These calculated values have been blurred a little, so none is exact

Calculations on Br hopping between interstitial positions in wurtzite BeO (1- charge state) with approximate r2SCAN meta-GGA yield a migration barrier (in all three dimensions) of 2.3 eV.
Calculations on Sb hopping between interstitial positions in α-quartz SiO₂ (1- charge state) with approximate r2SCAN meta-GGA (remark: r2SCAN's barrier changed by +0.34 eV from the smaller supercell to the larger, so it may not be converged in the cell's size; The lowest form's or the saddle's largest moves, in the smaller cell and then in HSE06, add up to over 0.8 Å, so HSE06's value is less sure) yield a migration barrier (along [0 0 1]) of 0.65 eV.
Calculations on Mo migration by the vacancy mechanism in Nb [Im-3m] (bcc, on Nb's site, paired with a vacancy of Nb) with approximate r2SCAN meta-GGA yield a migration barrier (in all three dimensions) of 1.77 eV.
With approximate r2SCAN meta-GGA, we obtain for Ar hopping between interstitial positions in rhombohedral LiTaO₃ (neutral charge state) a migration barrier (in all three dimensions) of 3.05 eV.